Neural-network predictions for possibly hypothetical materials (not simulated directly)

ML-r²SCAN run on Mg2Sc2CuPd (space group Imm2) finished: ε″ (interband, 0.5 eV) = 90